Learned estimates of DFT results for possibly hypothetical materials (not simulated directly)

Formula	Symmetry	Case	Functional	Remark	Result
largely disordered Zr$_{3}$Ir/a-ZrO$_{2}$ interface	-	-	ML-r2SCAN meta-GGA	a learned potential made the glass	unrelaxed work of separation 4.37 J/m²
amorphous SiO$_{2}$/HfO$_{2}$ with a mixed-oxide dipole layer (75% Ga, 25% Sr)	-	-	ML-r2SCAN meta-GGA	a learned potential made the glass; this method failed a lab check; the HfO2 is largely crystalline	threshold shift -0.316 V
Bi6UO12	R-3	-	ML-r²SCAN, quasi-harmonic to first order	-	mean linear thermal expansion at 300 K by r2SCAN 9.4 10⁻⁶/K
Dy$_{2}$MnPtO$_{6}$	P1	(10$\bar{1}$) slab	ML-r2SCAN meta-GGA	4f levels left out	ionization potential 4.30 eV
BaSnAs$_{2}$	I4/mcm	(211) slab	ML-r2SCAN meta-GGA	-	surface energy 0.51 J/m²
Co2PoS	P2	-	ML-r²SCAN+rVV10	-	plasma frequency 1.32 eV
Ti$_{5}$RuTe$_{3}$	C2/m	-	ML-r2SCAN meta-GGA	-	shear modulus 39.2 GPa
Sb$_{2}$Te$_{3}$	R3c	(0001) slab	ML-r²SCAN+D4	-	surface energy 0.12 J/m²